Machine-learning estimates for real and hypothetical materials (not calculations):

We ran ML-r2SCAN+D3 on non-crystalline S-Ga (37 at.% Ga, balance S) (remark: a learned potential made the glass) and found that its estimated E$_{g}$ excluding tail states is 2.34 eV. We ran ML-r2SCAN meta-GGA on non-crystalline silicon lanthanum aluminum oxide (Si$_{0.66}$La$_{0.2}$Al$_{0.14}$O$_{1.83}$) (remark: a learned potential made the glass) and found that its estimated bandgap energy with band tails included is 4.44 eV. We ran ML-HSE06 hybrid DFT on non-crystalline Si$_{23.1}$Sc$_{7.3}$Y$_{2.9}$Ta$_{3.3}$O$_{50.7}$N$_{12.7}$ (remark: a learned potential made the glass) and found that its estimated bandgap energy with band tails included is 4.37 eV. We ran ML-r2SCAN meta-GGA on non-crystalline Si$_{32.9}$Sr$_{5.3}$O$_{43.3}$N$_{18.5}$ (remark: a learned potential made the glass) and found that its estimated bandgap energy with band tails included is 3.48 eV. When non-crystalline Si$_{29.1}$Mg$_{7.7}$Y$_{3.6}$O$_{36.4}$N$_{23.3}$ is calculated with ML-r2SCAN meta-GGA (remark: a learned potential made the glass), the estimated bandgap energy with band tails included is 3.46 eV. We ran ML-r2SCAN+D3 on amorphous Sb15Si10Se55S20 (remark: a learned potential made the glass) and found that its estimated E$_{g}$ excluding tail states is 1.54 eV. We ran ML-r2SCAN meta-GGA on amorphous Si47La36Ti17 oxynitride with 34% N (remark: a learned potential made the glass) and found that its estimated bandgap energy with band tails included is 2.44 eV. When amorphous Te14Ge15S71 is calculated with ML-HSE06 hybrid DFT (remark: a learned potential made the glass), the estimated E$_{g}$ excluding tail states is 2.51 eV. When non-crystalline (Ti$_{0.58}$Si$_{0.42}$)O$_{2}$ is calculated with ML-HSE06 hybrid DFT (remark: a learned potential made the glass), the estimated bandgap energy with band tails included is 4.29 eV. When non-crystalline Al-doped Ga$_{2}$O$_{3}$ (10 cation % Al) is calculated with ML-r2SCAN meta-GGA (remark: a learned potential made the glass), the estimated bandgap energy with band tails included is 3.18 eV. When non-crystalline aluminum silicon scandium magnesium oxide (Al$_{0.72}$Si$_{0.16}$Sc$_{0.08}$Mg$_{0.04}$O$_{1.56}$) is calculated with ML-r2SCAN meta-GGA (remark: a learned potential made the glass), the estimated bandgap energy with band tails included is 4.27 eV. When non-crystalline yttrium silicon tantalum oxide (Y$_{0.49}$Si$_{0.36}$Ta$_{0.15}$O$_{1.83}$) is calculated with ML-r2SCAN meta-GGA (remark: a learned potential made the glass), the estimated bandgap energy with band tails included is 4.23 eV.